Surrogate-model predictions for materials that may not exist (not simulated directly)

Calculations on amorphous 54.4SnO2·34.4ZnO·11.1Al2O3 with ML-r2SCAN+rVV10 (remark: a learned potential made the glass) yield a formation energy relative to the pure elements of -1.99 eV/atom.

With ML-r2SCAN, we obtain for Fe4Mn3MoNbTc2 (No. 123) a G-modulus of 77 GPa.

With an ML model of the study of a defect (r2SCAN, against HSE06's band edges), we obtain for a Ni_i center in Rb2S4SiZn (No. 31) (remark: further charges may be stable) a defect formation energy for a midgap Fermi level, minimized over the allowed atomic chemical potentials of 1.76 eV.

With ML-r2SCAN, we obtain for amorphous ZrO2 covered by largely disordered Hf3Cu (remark: a learned potential made the glass; this method failed a lab check) an eWF of 3.65 eV.